{"formula": "tetragonal InBN₂", "sg": "I-42d, #122", "case": "neutral In vacancy (VIn), In-rich chemical potentials", "xc": "ML-r²SCAN", "formation energy [eV]": 4.66}
{"formula": "orthorhombic ZnSi₂O₅", "sg": "Pnma, #62", "case": "neutral Zn vacancy (VZn), Zn-rich chemical potentials", "xc": "ML-r²SCAN", "formation energy [eV]": 7.47}